Estimated by a model fitted to DFT

tetragonal Ti3Ge (101) grown on monoclinic MoO2 (100) by ML-r2SCAN+rVV10 → interface separation energy 3.3 J/m^2